Output of a DFT surrogate for materials that may not exist (not simulated directly).

Formula	Symmetry	Case	Theory	E_f (close antisite pair) [eV]
In7Ge3	P-3m1	(Ge_In + In_Ge) defect complex, charge: 0	ML-r²SCAN	0.33
Nb2AlSiAs2	P-4m2	Si and Nb on each other's sites, charge: 0	ML-r²SCAN	3.44
Ca2Pd4GaSn3	P-4m2	Ca and Pd on each other's sites, charge: 0	ML-r²SCAN	1.74
CaGaSn	Pnma	(Ga_Sn + Sn_Ga) defect complex, charge: 0	ML-r²SCAN	0.28
TiRhSi2	Cmcm	(Rh_Si + Si_Rh) defect complex, charge: 0	ML-r²SCAN	1.32
GaRhO3	R32	(Rh_Ga + Ga_Rh) defect complex, charge: 0	ML-r²SCAN	0.53
Be2Si2As3P	C2	(Be_Si + Si_Be) defect complex, charge: 0	ML-r²SCAN	0.91
SrCu4Sn	F-43m	(Cu_Sn + Sn_Cu) defect complex, charge: 0	ML-r²SCAN	1.00